Learned estimates of DFT results for possibly hypothetical materials (not simulated directly).

Calculations on RbKBiF6 [P3] with ML-r²SCAN yield an electronic permittivity of 2.27.
Calculations on the 1L-SnO/HfTe₂ interface with ML-r2SCAN+rVV10 with HSE06 band edges (remark: this method failed a lab check) yield an electron barrier of 2.63 eV.
Calculations on the Pd(110) [Fm3̄m]/MgS₂O₅(010) [Pbcn] interface with ML-r2SCAN+rVV10 (remark: this method failed a lab check) yield a work of separation of 0.66 J/m².
With ML-r²SCAN, we obtain for BeCN₂ [No. 122] a shear modulus of 84 GPa.
With ML-r²SCAN, we obtain for the (0001) surface of V2CS2 [P-3m1] an adsorption energy of NH3 by r2SCAN of -0.54 eV.
With ML-r²SCAN, we obtain for Hf2AuSi2 [P4/mbm] a shear modulus of 82 GPa.
Calculations on the PdAs₂/In₂AsP(001) contact with ML-r2SCAN with HSE06 band edges (remark: this method failed a lab check) yield an electron barrier of 0.16 eV.
With ML-r²SCAN, we obtain for Er on Ga2AsP(110) an interface energy of -3.27 J/m².